{"formula": "Gd4O4TeSe", "sg": "P-3m1, #164", "xc": "ML-DFT (r2SCAN)", "E_form [eV per atom]": -3.23}
{"formula": "Ge14H18Cl2N2PdS2", "sg": "P21/c", "xc": "ML-r2SCAN+rVV10", "me* [m_0]": 1.89}
{"formula": "LaF3", "sg": "Pnma, #62", "xc": "ML-DFT (r2SCAN)", "shear modulus of elasticity [GPa]": 41.4}
{"formula": "RhSn4Zn4", "sg": "P1", "xc": "ML-DFT (r2SCAN)", "intraband plasma frequency [eV]": 4.23}
{"formula": "interface between PtPb4 and InGaAs2(001)", "xc": "ML-r2SCAN with HSE06 band edges", "remark": "this method failed a lab check", "electron Schottky barrier [eV]": 0.08}
{"formula": "Os(0001) on Y2O3(110) (bixbyite structure)", "xc": "ML-r2SCAN+rVV10", "remark": "this method failed a lab check", "work of separation [J m-2]": 1.46}
{"formula": "Rb2O(111) (Fm-3m) on Cu2GeSe3(010) (Cc)", "xc": "ML-r2SCAN+rVV10", "remark": "this method failed a lab check", "work of separation [J m-2]": 0.52}
{"formula": "interface between YRh5 and 4H-SiC(0001)", "xc": "ML-r2SCAN with HSE06 band edges", "remark": "this method failed a lab check", "electron Schottky barrier [eV]": 1.36}
{"formula": "Lu3Ti2Al4", "sg": "C2/m, #12", "xc": "ML-DFT (r2SCAN)", "intraband plasma frequency [eV]": 1.84}
{"formula": "interface between CoGa3 and AlGaSb2(001)", "xc": "ML-DFT (r2SCAN)", "interfacial energy per unit area (γ_int) [J m-2]": 0.79}
{"formula": "Rb2Sb4S7", "sg": "P-1, #2", "case": "(001) facet, from the bulk band edges", "xc": "ML-hybrid DFT (HSE06)", "VBM depth below vacuum [eV]": 5.25}
{"formula": "Al(111) (Fm-3m) on Mo2N(100) (I41/amd)", "xc": "ML-r2SCAN+rVV10", "remark": "this method failed a lab check", "work of separation [J m-2]": 2.86}
{"formula": "a-B2O3-CaO-BaO (27.9 mol% CaO and 17.1 mol% BaO, balance B2O3)", "xc": "ML-r2SCAN with HSE06's shift", "remark": "a learned potential made the glass; this method failed a lab check", "estimated Tauc gap energy ET [eV]": 6.75}
{"formula": "CuSnS3", "sg": "Pnma, #62", "xc": "ML-r2SCAN+rVV10", "remark": "without LO-TO splitting", "highest-frequency Γ mode without LO–TO splitting [cm^-1]": 358}
{"formula": "K3Na3Sc2In4O12", "sg": "P-3m1, #164", "xc": "ML-DFT (r2SCAN)", "r2SCAN-BTE orientationally averaged lattice thermal conductivity at 300 K in the isotopically pure limit [W/(m·K)]": 6.2}
{"formula": "SrPd2(111) (Fd-3m) on Ta2C(0001) (P-3m1), lattice match 2", "xc": "ML-r2SCAN+rVV10", "remark": "this method failed a lab check", "work of separation [J m-2]": 2.84}
{"formula": "CsCd2AlSe4", "sg": "P3121, #152", "case": "(0001) facet", "xc": "ML-DFT (r2SCAN)", "surface energy σ [J m-2]": 0.29}
{"formula": "a-Y2O3-Ta2O5-HfO2 (21.4 mol% HfO2 and 13.4 mol% Ta2O5, balance Y2O3)", "xc": "ML-r2SCAN+rVV10", "remark": "a learned potential made the glass", "volumetric mass density [g/cm^3]": 6.29}
{"formula": "Na6ZnSe4", "sg": "P63mc", "xc": "ML-r2SCAN+rVV10 and HSE06", "static dielectric constant κ": 8.0}
{"formula": "CaInPt2As2", "sg": "P63/mmc, #194", "case": "(10-12) facet", "xc": "an ML model of the study of adsorption in HSE06+D4 (starting from r2SCAN's structures)", "E_ads of CO (HSE06+D4) [eV]": -1.39}
{"formula": "Au2Ga on Cd2SeTe(001)", "xc": "ML-r2SCAN with HSE06 band edges", "remark": "this method failed a lab check", "electron Schottky barrier [eV]": 0.09}
{"formula": "a-Ga11Sb47Se42", "xc": "ML-r2SCAN+rVV10", "remark": "a learned potential made the glass", "formation energy per atom (E_form) [eV per atom]": -0.19}
{"formula": "Tc2Se3S", "sg": "P-1, #2", "xc": "ML-r2SCAN+rVV10", "me* [m_0]": 0.98}
{"formula": "Al0.0625Ga0.9375As0.1875Sb0.8125/In0.1875Al0.8125As0.75Sb0.25 heterostructure on InP(001)", "xc": "ML-HSE06 + spin-orbit coupling", "remark": "this method failed a lab check", "CBM of In0.1875Al0.8125As0.75Sb0.25 relative to Al0.0625Ga0.9375As0.1875Sb0.8125 [eV]": 0.12}
{"formula": "Y3GaO6", "sg": "Cmc21, #36", "case": "(130) facet", "xc": "ML-RPBE", "RPBE adsorption energy of CH3 [eV]": 1.38}
{"formula": "Be(0001) deposited on X1 oxyorthosilicate-type La2SiO5(100)", "xc": "ML-r2SCAN+rVV10", "remark": "this method failed a lab check", "work of separation [J m-2]": 0.94}
{"formula": "CsF(100) (Fm-3m)/In6S7(001) (P21/m) junction", "xc": "ML-r2SCAN+rVV10 with HSE06 band edges", "VBM of CsF relative to In6S7 [eV]": -3.07}
{"formula": "film of NiAl(110) (Pm-3m) on SnO2(101) (P42/mnm), lattice match 3", "xc": "ML-r2SCAN+rVV10 with HSE06 band edges", "remark": "this method failed a lab check", "electron Schottky barrier [eV]": -0.18}
{"formula": "W3Te4Se2", "sg": "C2/c, #15", "xc": "ML-r2SCAN+rVV10", "shear modulus of elasticity [GPa]": 29.2}
{"formula": "F-43m AlSb(111)B on R-3m Bi2Te2Se(0001)", "xc": "ML-r2SCAN+rVV10 with HSE06 band edges", "VBM of AlSb relative to Bi2Te2Se [eV]": 0.89}
{"formula": "In2Ga3Co", "sg": "P63/mcm, #193", "case": "(21-30) facet", "xc": "ML-DFT (r2SCAN)", "H adsorption energy (r2SCAN) [eV]": -0.08}
{"formula": "RbKBiF6", "sg": "P21, #4", "xc": "ML-DFT (r2SCAN)", "mh* [m_0]": 12.4}